ML estimates for possibly hypothetical materials

crystal; symmetry; theory; rms Fermi velocity ⟨v_F²⟩^(1/2) [×10⁵ m/s]
CaCu2Pd2Si2; R-3m; ML-r2SCAN; 8.0
NiTi6P2; P-62m; ML-r2SCAN; 2.60
Sn6Mg6La; Immm; ML-r2SCAN; 6.24
Ni31Mo16Sb; Fmm2; ML-r2SCAN; 1.92
CrNiP4; P2/m; ML-r2SCAN; 3.85
Ta2Si8I; I422; ML-r2SCAN+rVV10; 4.28
Hf13AsN13; Ama2; ML-r2SCAN; 5.85
Al4Mn8CN3; P-3m1; ML-r2SCAN; 2.61